According to ML-r2SCAN, Ag23SbBAs7S32 (Cm) has a hole mass of 2.04 m_e.
At the ML-r2SCAN level, Mg1 O8 Os3 (Cm, No. 8) shows a bulk modulus of 193 GPa.
At the ML-r2SCAN level, the S_Te–Te_S double antisite in Bi2 S2 Te1 (I4/mmm, No. 139) (charge: 0) shows an energy to exchange two nearby atoms of 0.46 eV.
At the ML-r2SCAN level, Ac2 H1 N3 Ti1 (Immm, No. 71) shows a hole mass of 0.59 m_e.
According to ML-r2SCAN+rVV10, the niobium (110)/palladium diarsenide (111) interface (remark: this method failed a lab check) has a work of separation of 3.60 J/m².
According to ML-r2SCAN+rVV10, Cl1 F7 Se1 Si1 Y2 (Cc, No. 9) has an energy of formation of -3.58 eV/atom.
According to ML-r2SCAN, boron arsenate (BAsO4) (I-4, No. 82) (temperature: 300) has a mean lattice thermal conductivity with one isotope of each element at 300 K by the Boltzmann equation in r2SCAN of 47 W/(m K).
According to ML-r2SCAN, ZrTi2Pt4Sb4 (I-42m) has a hole mass of 0.84 m_e.
According to ML-r2SCAN, Al8 Cu1 Ti3 (Pm, No. 6) has a bulk modulus of 118 GPa.
According to ML-r2SCAN+rVV10 with HSE06 band edges, the Ba_K defect in antiperovskite K3OI (remark: further charges may be stable) has a transition level above valence band (+1/0) of 2.18 eV.
According to ML-r2SCAN, amorphous SiO2/HfO2 with an oxide layer of 75% Rb and 25% Ta (remark: a learned potential made the glass; this method failed a lab check; the HfO2 is largely crystalline) has a threshold shift of -1.589 V.
At the ML-r2SCAN+rVV10 with HSE06 band edges level, a film of vanadium (110) on strontium oxide (001) shows an electron barrier of 0.69 eV.
According to ML-r2SCAN, Ge2O3 (P21/c) has an electronic permittivity by r2SCAN of 4.08.
According to ML-r2SCAN with HSE06's shift, melt-quenched amorphous Hf0.35Ba0.33Ta0.26Al0.06O1.42N0.23 (remark: a learned potential made the glass; this method failed a lab check) has a predicted Tauc gap of 4.19 eV.
According to ML-r2SCAN, Al9 Cu2 Hf6 Mg1 Ni9 (P4/mmm, No. 123) has a plasma frequency of 3.52 eV.
At the ML-r2SCAN+rVV10 with HSE06 band edges level, I41/amd TiO2(112) on F-43m InP(100) shows a valence offset (film less substrate) of -2.82 eV.